Machine-learning estimates, not calculations

Task: estimate the surrogate HSE06 result for interstitial Li next to interstitial N in monoclinic HfO2 in P21/c.
Answer: energy lowering upon pairing, Li_i(+1) + N_i(+3) → Li_i–N_i(+4) -0.15 eV

Q: What does ML-estimated HSE06 give for a single Te atom replacing O adjacent to one Sc atom in place of a host Al atom in alpha-Al2O3 in R-3c (remark: shallow levels aren't counted)?
A: The transition level above valence band (0/-2) is 7.58 eV.

Q: What does surrogate HSE06 give for the Cu_Hf-Ti_Hf pair in Hf0.5Zr0.5O2 in hafnia's polar orthorhombic form, with Hf and Zr in alternate (001) planes?
A: The binding energy (positive if they attract) (Cu_Hf(-3) + Ti_Hf(0) → Cu_Hf–Ti_Hf(-3)) is 0.36 eV.

Q: What does ML-predicted HSE06 give for a nearest-neighbor pair of Lu in place of one Al atom and C on the N site in wurtzite AlN (remark: shallow levels aren't counted)?
A: The energy of the +3/+1 transition below the conduction band bottom is 5 eV.

Q: What does ML-r2SCAN give for Si-site Hf with an adjacent Si vacancy in charge state 0 in SiC (3C)?
A: The hopping barrier for long-range diffusion is 5.19 eV.